None of the values below was calculated or measured; each is a machine-learned estimate of what the named method would yield. Some random noise has been added.

ML-HSE06 | an extra Zr atom between lattice sites added to the N2V cluster in germanium | capture energy (drop in energy on adding one neutral interstitial to the neutral cluster) | 4.6 eV
Based on ML-r2SCAN, the segregation energy (minimum dopant energy over interface sites minus its energy within the semiconductor) for Sn at a site normally held by Ge placed at the Zr3Si2 (U3Si2 type)-on-Ge(110) interface (remark: an idealized interface) is estimated at -0.4 eV.
Checked the ML-r2SCAN+rVV10 work of adhesion (energy per area to part the interface into relaxed surfaces, leaving the impurity where the energy is lower) for Sn(100) in contact with WSi2(001) (molybdenum disilicide structure) across an interface containing 12.7 atoms of Cl per square nanometre (remark: this method has passed no lab check, and failed one on pairs that react) and got about 0.74 J/m².
We report the ML-r2SCAN+rVV10 work of separation (relaxed separated slabs minus the joined interface, per unit area, with the impurity on its preferred side) for a film of Cr(110) on α-MoB-type WB(112) with 5.2 atoms of F per square nanometre at the interface (remark: this method has passed no lab check, and failed one on pairs that react) as 1.9 J/m².
For the Nb3Ge/Ge(110) interface with interstitial N (remark: an idealized interface), ML-r2SCAN gives the segregation energy (final minus initial energy as the dopant leaves the semiconductor interior for the best interface site) as -3.4 eV.
With the ML-r2SCAN+rVV10 functional, the work of separation after relaxation for Pb(001)/Ti2N(111) (anti-rutile structure) with 2.1 atoms/nm² of N between film and substrate (remark: this method has passed no lab check, and failed one on pairs that react) works out to 0.5 J/m².
If you need the binding energy (drop in energy from two distant neutral defects to one neutral pair) for vanadium on the Ge sublattice next to an interstitial S atom in SiGe (F-43m), ML-HSE06 gives 2.04 eV.
Result for a film of Cu(001) on HfO2(110) (polar orthorhombic hafnia structure) with S at 0.42 monolayer coverage at the interface (remark: not checked against measurements), ML-r2SCAN level, relaxed work of separation (cost per unit area of detaching the film, with the impurity on the more favourable face): 0.35 J/m2.
The ML-r2SCAN best-site segregation energy (interface minus semiconductor interior) for one Bi atom in place of a host Si atom at the Li/SiGe(110) interface (remark: an idealized interface) is -1.3 eV.
The short answer is that the ML-HSE06 defect-defect binding energy for the 1NN complex of In substituting for N with one Mo atom in an interstitial position in Si2N2O (remark: all defects neutral) is about 5.3 eV.
For the relaxed interfacial work of separation of the Mo(110)/baddeleyite-type HfO2(111) stack with Cr at a dose of 4.1e14 cm^-2 between the layers (remark: this method failed a lab check: a work of adhesion's change between two substrates), ML-r2SCAN+rVV10 yields 1.6 J/m².
[ML-HSE06] The defect binding energy (pair and separate parts all uncharged, positive means bound) for Nb on the Ge sublattice next to Au occupying one Si site in SiGe, ordered as zinc blende (the real alloy is random) is 1.5 eV.
The short answer is that the ML-HSE06 binding energy for a pair of adjacent defects in SiGe (F-43m) comprising Na on the Ge sublattice and a single Li interstitial (remark: all defects neutral) is 2.2 eV.
In this work, the binding energy for one Sc atom in place of a host B atom and S substituting for As side by side in BAs (F-43m) (remark: all defects neutral) at the ML-HSE06 level is 1.2 eV.
We consider the Pd_i defect at the interface between PdIn and Ge(001) (remark: an idealized interface), for which the ML-r2SCAN segregation energy (best interface site versus semiconductor bulk, negative values favour pile-up) is about -1.6 eV.
Based on ML-HSE06, the pair binding energy (neutral charge states, negative if unbound) for substitutional Ta on the Ga site next to one B atom in place of a host In atom in InGaAs2 (P-4m2) is estimated at about 0.2 eV.
We report the ML-HSE06 binding energy (neutral pair relative to its separate neutral parts, positive if bound) for the 1NN complex of a single N atom replacing O with the Mo_i defect in wurtzite ZnO as 3.2 eV.
Within the ML-r2SCAN approximation, the relaxed separation work for a film of Sb(0001) on TaSi2(10-11) (C40 structure) with 1/2 ML of S at the interface (remark: not checked against measurements) takes the value about 0.1 J/m2.
